Output of a DFT surrogate (not first-principles results).

When triclinic As4GeK9Mn5Sb3 in P-1 is calculated with ML-DFT-HSE06, the predicted min. direct gap is 1.4 eV. When monoclinic C6Cl2F4 in P21/c is calculated with ML-r2SCAN+rVV10, the predicted min. direct gap is 3.9 eV. We ran ML-r2SCAN+U on orthorhombic Co2IrO4 in Imma and found that its predicted min. direct gap is 0.7 eV. When KBaSrYTi4O12 in P2/c is calculated with ML-DFT-HSE06, the predicted min. direct gap is 4.5 eV. When tetragonal Cu2K2O4Pr2S5U2 in I41/a is calculated with ML-DFT-HSE06 (remark: 4f levels left out), the predicted min. direct gap is 1.8 eV. When monoclinic C8Cl4F20N2O2Pb in C2/c is calculated with ML-r2SCAN+rVV10, the predicted min. direct gap is 4.0 eV. We ran ML-DFT-HSE06 on orthorhombic Ac2N4SiZn in Pnma and found that its predicted min. direct gap is 2.4 eV. When monoclinic LuNbO4 in P2/c is calculated with ML-r2SCAN+U, the predicted min. direct gap is 4.1 eV.